Estimates for ideal, clean interfaces

a cubic LuMg(110)/orthorhombic Pd3S(001) stack was studied in ML-r2SCAN+rVV10, where its work of separation W_sep equals 3.71 J/m².
a hexagonal ScB2(11-20)/cubic Si(100) stack was studied in ML-r2SCAN+rVV10 (remark: this method failed a lab check: work of separation), where its work of separation W_sep equals 2.91 J/m².
an antiperovskite Ti3AlN(100)/cubic LaTe(100) stack was studied in ML-r2SCAN+rVV10, where its work of separation W_sep equals 1.26 J/m².
Within ML-r2SCAN+rVV10, a rhombohedral PdCoO2(01-12)/rhombohedral Ni3S2(10-11) stack is found to have a work of separation W_sep of 1.26 J/m².
Within ML-r2SCAN+rVV10, TiAl(101)/MgF2(110) (rutile type) (remark: this method failed a lab check: a work of adhesion's change between two substrates) is found to have a work of separation W_sep of 0.68 J/m².
Within ML-r2SCAN+rVV10, a bcc Cr(100)/orthorhombic W2C(101) stack is found to have a work of separation W_sep of 4.92 J/m².
Within ML-r2SCAN+rVV10, a Td-WTe2(001)/rhombohedral RbLuSe2(0001) stack (remark: this method failed a lab check: work of separation) is found to have a work of separation W_sep of 0.31 J/m².
Pnma GeS(100) on P63/mmc Mg3BN3(10-12) was studied in ML-r2SCAN+rVV10, where its work of separation W_sep equals 1.52 J/m².
Within ML-r2SCAN+rVV10, a trigonal Sc2C(0001)/fcc Pd(100) stack is found to have a work of separation W_sep of 4.87 J/m².
an A15 Nb3Au(100)/cubic YN(100) stack was studied in ML-r2SCAN+rVV10 (remark: this method failed a lab check: work of separation), where its work of separation W_sep equals 2.05 J/m².
a bcc Nb(110)/monoclinic Co2Al9(101) stack was studied in ML-r2SCAN+rVV10, where its work of separation W_sep equals 3.95 J/m².
an orthorhombic MoP2(111)/fcc Co(110) stack was studied in ML-r2SCAN+rVV10, where its work of separation W_sep equals 3.57 J/m².
Within ML-r2SCAN+rVV10, P-6m2 WN(0001) on I4/mmm TiGa3(112) is found to have a work of separation W_sep of 4.46 J/m².
Bi(0001)/LaPO4(001) (monazite type) was studied in ML-r2SCAN+rVV10 (remark: this method failed a lab check: a work of adhesion's change between two substrates), where its work of separation W_sep equals 0.33 J/m².
Within ML-r2SCAN+rVV10, P6/mmm BaAg5(11-21) on Pna21 CdP2(010) (remark: this method failed a lab check: work of separation) is found to have a work of separation W_sep of 1.27 J/m².
Within ML-r2SCAN+rVV10, a tetragonal AgAlSe2(101)/rhombohedral CuFeO2(01-12) stack is found to have a work of separation W_sep of 1.26 J/m².